Machine-learning estimates for known or invented materials (not calculations)

According to ML-r2SCAN with HSE06 band edges, Mg on Cu's site in CuGaS2 in I-42d (in the growth that favours it most) (remark: further charges may be stable) has a midgap formation energy of 0.55 eV.